Estimated by a model fitted to DFT

monoclinic HfO2 [P21/c], first-neighbour pair formed by Si at a site normally held by Hf and the Li_Hf substitutional defect / estimated HSE06 / energy released by the reaction Li_Hf(0) + Si_Hf(0) → Li_Hf–Si_Hf(0): 1.25 eV
α-Al2O3, Cu substituting for Al next to Zr at a site normally held by Al / ML-predicted HSE06 / fixed-charge binding energy (q = +1): 0.44 eV
3C-SiC, vacancy-assisted Mo on C sites (with V_C) carrying total charge -2 / estimated r2SCAN / migration energy: 4.52 eV